Surrogate-model predictions

## P6$_{3}$/mmc Ru(0001)/R3m NiS(11$\bar{2}$0) interface
ML-estimated r2SCAN+rVV10 results
work of separation per unit area: 2.9 J m⁻²

## TaN-terminated Ta$_{2}$N(10$\bar{1}$1)–Ti(0001) interface
ML-estimated r2SCAN+rVV10 results
remark: this method has passed no lab check, and failed one on pairs that react
interface separation energy: 4.6 J m⁻²

## Pm-3m YPd3(100) on Pm-3m LaPb3(110)
ML-estimated r2SCAN+rVV10 results
work of separation per unit area: 2.5 J m⁻²

## P$\bar{3}$1c Ti$_{3}$O(0001)/Pm$\bar{3}$m SrMg(111) interface
ML-estimated r2SCAN+rVV10 results
work of separation per unit area: 2.4 J m⁻²

## I4/mcm Co$_{2}$B(211)/Pnma Cr$_{3}$C$_{2}$(101) interface
ML-estimated r2SCAN+rVV10 results
work of separation per unit area: 4.4 J m⁻²

## Pm$\bar{3}$m ZrIr$_{3}$(110)/Im$\bar{3}$m Cs(110) interface
ML-estimated r2SCAN+rVV10 results
work of separation per unit area: 1.2 J m⁻²

## diamond-type C(001)–Co(0001) interface
ML-estimated r2SCAN+rVV10 results
remark: this method failed its lab check
interface separation energy: 3.6 J m⁻²

## LuMg(100)/Ag2BaSnSe4(001)
ML-estimated r2SCAN+rVV10 results
remark: this method failed a lab check: work of separation
work of separation per unit area: 3.2 J m⁻²

## MgCO$_{3}$(10$\bar{1}$4)–CuZn(110) interface
ML-estimated r2SCAN+rVV10 results
remark: this method failed a lab check: a work of adhesion's change between two substrates
interface separation energy: 0.5 J m⁻²

## Fd$\bar{3}$m ZrW$_{2}$(111)/R$\bar{3}$m AgScO$_{2}$(0001) interface
ML-estimated r2SCAN+rVV10 results
remark: this method failed a lab check: work of separation
work of separation per unit area: 4.1 J m⁻²

## I4/mmm Y$_{2}$BiO$_{2}$(001)/Pm$\bar{3}$m MgAg(110) interface
ML-estimated r2SCAN+rVV10 results
work of separation per unit area: 1.9 J m⁻²

## Cmce BaB$_{2}$Se$_{6}$(001)/P$\bar{4}$m2 AlInP$_{2}$(100) [zincblende (110)] interface
ML-estimated r2SCAN+rVV10 results
work of separation per unit area: 0.5 J m⁻²

## P63/mmc PdTe(10-10) on Pm-3m LaPd3(111)
ML-estimated r2SCAN+rVV10 results
work of separation per unit area: 1.8 J m⁻²

## Fddd Sc$_{2}$Te$_{3}$(001)/Fd$\bar{3}$m Ge(100) interface
ML-estimated r2SCAN+rVV10 results
work of separation per unit area: 0.7 J m⁻²

## Im$\bar{3}$m Nb(100)/Pnma Cd$_{2}$GeAs$_{4}$(001) interface
ML-estimated r2SCAN+rVV10 results
remark: this method failed a lab check: work of separation
work of separation per unit area: 3 J m⁻²

## I4/mmm WSi$_{2}$(001)/P6$_{3}$/mmc Co(10$\bar{1}$1) interface
ML-estimated r2SCAN+rVV10 results
work of separation per unit area: 4.5 J m⁻²